# Machine-learning estimates for materials that may not exist (not simulated directly)

## ordered Mg0.5Zn0.5V (Cmmm)
ML-DFT (r2SCAN) results
predicted bandgap: 0.00 eV